Rough figures, taken from calculations and perturbed at random.

The approximate hybrid DFT (HSE06) value of the transition level above valence band (-2/-3) for the F_O–Zr_Al center in sapphire (Al₂O₃) (remark: some electrons of F_O–Zr_Al(-3) may be the host's own) is about 7.83 eV.
The metastable transition level above valence band (+6/+5) obtained with approximate hybrid DFT (HSE06) for C on O's site in hexagonal La2O3 (P-3m1) (remark: the host may rearrange around C_O(+6); C_O(+6) may not be converged) is about 3.38 eV.
Applied to the Hf_Al–La_Al center in α-Al₂O₃ (R3̄c) (remark: Hf_Al–La_Al(+3) may not be converged), approximate hybrid DFT (HSE06) gives the transition level below conduction band (+3/+2) as about 8.14 eV.
Checked the approximate DFT (r2SCAN) segregation energy (from the interior of Si) for C in place of Ge or Si at the interface of Si0.5Ge0.5 on Si(001) (0.84×10¹⁴ per cm²) (remark: the alloy is an ordered stand-in) and got about -0.09 eV.
For a system consisting of P-doped a-Ti₀.₅₀(Si,Ge)0.50/Si₀.₅Ge₀.₅ contact sample 23 (dopant on Si site 1, layer 3, neighbors: 4 Si), the approximate r2SCAN (Ansatz, on VASP's structure) shift of the electron barrier is about -0.72 eV.
At the approximate r2SCAN+rVV10 with HSE06 band edges level, the hole barrier for P213 RhSi(110) on P-4m2 AlInP2(112) [zincblende (110)] (remark: this method failed a lab check: a barrier's change between two metals on one substrate) is about 0.6 eV.
If approximate DFT (r2SCAN) is used for the C_Ga–P_N center in GaN (remark: C_Ga–P_N(+1) can rearrange into a lower defect; C_Ga–P_N can rearrange into a lower defect), the resulting lowest energy found relative to the nearest pair (charge +1, 4.54 Å apart) is 1.51 eV.
Based on approximate hybrid DFT (HSE06), the partition energy (inside Ge less inside Si) for boron occupying Ge or Si lattice sites at the interface of germanium on (111)-oriented silicon (1.95·10¹⁴ at./cm²) is estimated at -0.74 eV.
Property: metastable transition level below conduction band (+6/+5); system: C on O's site next to Si on Hf's site in monoclinic HfO2 (P21/c) (remark: C_O–Si_Hf(+6) has rearranged away from the named sites; C_O–Si_Hf(+6) may not be converged); approximate hybrid DFT (HSE06) value: about 3.3 eV.
The approximate DFT (r2SCAN) functional places the upper bound on the migration barrier (within the (0 1 0) plane) for Geᵢ migration in ordered ferroelectric HfZrO₄ (q = 0) at about 1.55 eV.
With exchange and correlation described by approximate DFT (r2SCAN), the activation energy of diffusion for vacancy-mediated Cu diffusion on the Au sublattice in Au is 1.00 eV.
